Approximate values from a learned model for possibly hypothetical materials:

compound, symmetry, system, functional, remark, result
β-Ga1.75In0.25O3/β-Ga1.5In0.5O3 heterostructure on β-Al0.25Ga1.75O3(−201), -, -, an ML model of a dielectric-dependent hybrid + spin-orbit coupling, this method failed a lab check, VBO (β-In0.25Ga1.75O3 − β-In0.5Ga1.5O3) -0.19 eV
Ge42As16Se42 glass (at.%), -, -, ML-r2SCAN with HSE06's shift, a learned potential made the glass; this method failed a lab check, predicted Tauc band gap 0.85 eV
Ca2Hf, R-3m, (11-26) facet, ML-r2SCAN, -, WF 2.89 eV
(SiO2)0.557(Li2O)0.165(Al2O3)0.101(MgO)0.177 glass, -, -, ML-r2SCAN+rVV10, a learned potential made the glass, mass density 2.52 g/cm3
strontium diselenite, P-1, -, ML-PBE0, -, static dielectric constant κ 7.8
Ag2Al3CoHfN2, Amm2, -, ML-r2SCAN, -, ω_p 2.69 eV
RuPd2Pt2, R-3m, -, ML-r2SCAN, -, ω_p 6.20 eV
Pm5Ta3Ti3Cr18Ag3, P4/mmm, -, ML-r2SCAN, 4f levels left out, predicted bandgap energy 0.00 eV
β-AlIn0.25Ga0.75O3/β-Ga2O3 on β-AlGaO3(001), -, -, an ML model of a dielectric-dependent hybrid + spin-orbit coupling, this method failed a lab check, VBO (β-AlIn0.25Ga0.75O3 − β-Ga2O3) -0.09 eV
amorphous Sr34Sc31Ge18Al17 oxide, -, -, an ML model of a learned potential, -, mass density 3.90 g/cm3
Mg2OSe, I-42d, "O self-interstitial, at the chemical potential limit most favorable to the defect", ML-r2SCAN with HSE06 band edges, further charges may be stable, E_form (E_F at midgap) 2.16 eV
BiOCl(001) (P4/nmm) on BaSnO3(100) (Pm-3m), -, -, ML-r2SCAN+rVV10 with HSE06 band edges, -, VBO (BiOCl − BaSnO3) -2.14 eV
Ir5O12Pd2, C2/m, -, ML-r2SCAN, without LO-TO splitting, top zone-centre optical mode 705 1/cm
Ge3NTi4, R-3m, (0001) facet, ML-RPBE, -, adsorption energy of CH3 calculated with the RPBE functional 0.27 eV
Pm-3m Rb3AuO(110) on Pnma MgB4(100), -, -, ML-r2SCAN+rVV10, this method failed a lab check, work of separation W_sep 1.05 J m-2
Cu3NaSb2, P-3m1, (0001) facet, ML-r2SCAN+rVV10, -, surface energy γ 0.47 J m-2